Approximate values: calculated results with some random noise added.

In this work, the metastable transition level below conduction band (+1/0) for a defect pair of magnesium on the titanium site and hydrogen in an interstitial position in anatase TiO$_{2}$ (No. 141) (remark: the host may rearrange around Mg_Ti–H_i(+1)) at the approximate HSE06 hybrid DFT level is about 2.58 eV.
Our approximate HSE06 hybrid DFT estimate of the valence band offset (AlN less GaN) for the interface of AlN on GaN(0001) is -0.4 eV.
Our approximate r2SCAN meta-GGA estimate of the migration barrier (in all three dimensions) for migration of the Ti$_{\mathrm{W}}$–V$_{\mathrm{W}}$ pair in bcc W is 1.88 eV.
Using approximate r2SCAN meta-GGA, we find that the migration barrier (in all three dimensions) for Mo migration by the interstitial mechanism in SiC (F-43m, 3C, charge 0) is about 2.34 eV.
The approximate HSE06 hybrid DFT number for the metastable transition level above valence band (-1/-2) of a defect pair of indium on the hafnium site and copper in an interstitial position in baddeleyite-type HfO$_{2}$ (remark: the host may rearrange around In_Hf–Cu_i(-2)) is about 4.77 eV.
Using approximate r2SCAN meta-GGA, we find that the migration barrier (in all three dimensions) for migration of the C$_{\mathrm{O}}$–V$_{\mathrm{O}}$ pair in rutile TiO$_{2}$ (net charge 0) (remark: The test that the top is a first-order saddle didn't settle) is about 1.43 eV.
The approximate HSE06 hybrid DFT prediction for the binding energy (positive if they attract) (C_Al(-2) + v_O(0) → C_Al–v_O(-2)) of a defect pair of carbon on the aluminum site and the oxygen vacancy in alpha-Al$_{2}$O$_{3}$ (remark: C_Al–v_O(-2) can rearrange into a lower defect; C_Al–v_O can rearrange into a lower defect; the host may rearrange around C_Al(-2)) is about 2.17 eV.
For Se for Ge in the film (site 1, with 4 Ti, 2 Ge and 1 Si as neighbours) at a contact of amorphous Ti0.50(Si,Ge)0.50 on Si0.5Ge0.5, sample 22, the shift of the electron barrier at the approximate r2SCAN (VASP, relaxed) level of theory is about 0.04 eV.
For a defect pair of boron at a substitutional site and germanium at a substitutional site in diamond cubic Si, the binding energy (positive if they attract) (between neutral defects) at the approximate HSE06 hybrid DFT level of theory is about -0.01 eV.
Property: binding energy (positive if they attract) (S_N(+1) + v_N(+3) → S_N–v_N(+4)); system: a defect pair of sulfur on the nitrogen site and the nitrogen vacancy in w-AlN (remark: S_N–v_N(+4) may not be converged); approximate PBE0 value: -1.30 eV.
For reference, the approximate HSE06 hybrid DFT metastable transition level above valence band (+1/0) for S on O's site next to Sn on Zn's site in wurtzite ZnO (P63mc) is about 2.5 eV.
Density functional theory with approximate r2SCAN meta-GGA puts the unrelaxed work of separation for a-HfO$_{2}$ with a crystalline Nb$_{3}$TaN$_{4}$ overlayer, with 2 O/nm² at the interface (remark: a learned potential made the glass) at about 4.37 J/m².
For the binding energy (positive if they attract) (between neutral defects) of a defect pair of magnesium on the indium site and the phosphorus vacancy in ZB InP, approximate HSE06 hybrid DFT yields 1.87 eV.
According to approximate PBE0, the transition level above valence band (0/-1) for Y on Ca's site next to a vacancy of Ca in CaF2 (Fm-3m) equals 2.37 eV.
Our approximate r2SCAN meta-GGA estimate of the partition energy (inside Si0.5Ge0.5 less inside Ge) for interstitial Br at the Si$_{0.5}$Ge$_{0.5}$/Ge(001) interface (1.55·10¹⁴ at./cm²) (remark: the alloy is an ordered stand-in) is -0.03 eV.
The approximate r2SCAN+rVV10 with HSE06 band edges functional places the hole barrier from the lower sheet into the upper for WTeSe on ZrSeS (remark: this method failed a lab check: barrier for holes) at -0.8 eV.
Applied to 1L MoSSe (Se side down) contacted by Co(10$\bar{1}$0), approximate r2SCAN+rVV10 gives the unrelaxed work of separation as 1.02 J/m².
The approximate r2SCAN meta-GGA prediction for the top of the highest hop in which the guest moves of Hf migration by the vacancy mechanism in In2O3 (Ia-3, bixbyite, on In's site, paired with a vacancy of In, charge -2) is about 3.1 eV.
